# Predictions of a model fitted to DFT for known or invented materials (not first-principles results)

Task: estimate the ML-r2SCAN+rVV10 shifted to the HSE06 gap result for RbCsPaCl6 [P-31c].
Answer: n_⊥c (λ = 589 nm) 1.61

Q: What does ML-r2SCAN shifted to the HSE06 gap give for tetragonal F8K3Mo [I-42m]?
A: The n_⊥c (λ = 589 nm) is 1.55.

Task: estimate the ML-r2SCAN shifted to the HSE06 gap result for rhombohedral S3Y2 [R-3].
Answer: n_⊥c (λ = 589 nm) 2.43

Task: estimate the ML-r2SCAN+U+rVV10 shifted to the HSE06 gap result for Fr2UBr2Cl4 [I4/mmm].
Answer: n_⊥c (λ = 589 nm) 1.74

Q: What does ML-r2SCAN shifted to the HSE06 gap give for tetragonal Cs2HSbSr [P4/mmm]?
A: The n_⊥c (λ = 589 nm) is 2.95.

Task: estimate the ML-r2SCAN shifted to the HSE06 gap result for tetragonal Ba3Lu2O5Te [I4_1].
Answer: n_⊥c (λ = 589 nm) 2.23

Q: What does ML-r2SCAN shifted to the HSE06 gap give for tetragonal Cu2Ga2O4S2Zr [I4/mmm]?
A: The n_⊥c (λ = 589 nm) is 2.68.

Q: What does ML-r2SCAN shifted to the HSE06 gap give for KBaNpS4 [I4mm]?
A: The n_⊥c (λ = 589 nm) is 2.73.

Task: estimate the ML-r2SCAN shifted to the HSE06 gap with spin–orbit coupling result for trigonal BiCl6PbRb [P312].
Answer: n_⊥c (λ = 589 nm) 1.96

Task: estimate the ML-r2SCAN shifted to the HSE06 gap result for HfGe(BO3)2 [R-3].
Answer: n_⊥c (λ = 589 nm) 2.05

Task: estimate the ML-r2SCAN+rVV10 shifted to the HSE06 gap result for rhombohedral HoKSe2 [R-3m].
Answer: n_⊥c (λ = 589 nm) 2.46

Q: What does ML-r2SCAN shifted to the HSE06 gap give for Ni2VIrO6 [R3]?
A: The n_⊥c (λ = 589 nm) is 3.05.

Q: What does ML-r2SCAN shifted to the HSE06 gap give for Ga2AlCrS6 [I-4m2]?
A: The n_⊥c (λ = 589 nm) is 2.73.

Task: estimate the ML-r2SCAN shifted to the HSE06 gap with spin–orbit coupling result for hexagonal B3I5K6O19Pb6 [P6_1].
Answer: n_⊥c (λ = 589 nm) 2.12

Q: What does ML-r2SCAN+U shifted to the HSE06 gap give for tetragonal F6NiPt [I4/mcm]?
A: The n_⊥c (λ = 589 nm) is 1.74.

Q: What does ML-r2SCAN+rVV10 shifted to the HSE06 gap give for tetragonal AsF5 [I4/m]?
A: The n_⊥c (λ = 589 nm) is 1.46.